ML-r²SCAN+rVV10 gives amorphous Sn62Ge21S17 oxide (remark: a learned potential made the glass) a Young's modulus of 86 GPa.
ML-r²SCAN+rVV10 gives amorphous Se31S27Sb21Te21 (remark: a learned potential made the glass) a density ρ of 4.69 g cm⁻³.
ML-r²SCAN+rVV10 with HSE06 band edges gives Se substituting for As (SeAs) in As2S3 in P21/c (growth conditions most conducive to defect formation) (remark: further charges may be stable) a midgap formation energy of 1.08 eV.
ML-DFT (r2SCAN) predicts that Pr2AlMg4 in Pnma has an enthalpy of formation of -0.18 eV atom⁻¹.
ML-DFT (r2SCAN) gives TiTa2Ir in Ama2 a predicted bandgap of 0.00 eV.
an ML model of a dielectric-dependent hybrid+SOC predicts that β-Al0.25In0.5Ga1.25O3/β-Al1.25In0.5Ga0.25O3 on β-Al1.25In0.5Ga0.25O3(001) (remark: this method failed a lab check) has a VBO (β-Al0.25In0.5Ga1.25O3 relative to β-Al1.25In0.5Ga0.25O3) of 0.32 eV.
ML-r²SCAN+rVV10 with HSE06 band edges gives a Cu(111)/CaTiO3(100) (orthorhombic perovskite structure) stack an n-SBH of 0.21 eV.
ML-DFT (r2SCAN) predicts that a neutral In vacancy in Y3Sc3In4Ga in Fm-3m (In-rich) has a ΔEf of 1.88 eV.